Estimates from a network trained on simulations (not simulated directly)

formula & symmetry & method & result \\
\hline
Ac2InS & P4/mmm & ML-r2SCAN+rVV10 & intensity reflection coefficient at 650 nm 51 % \\
Ru2NbSb & P4/mmm, #123 & ML-r2SCAN & resistivity–mean free path product along the best axis 8 ×10⁻¹⁶ Ω m² \\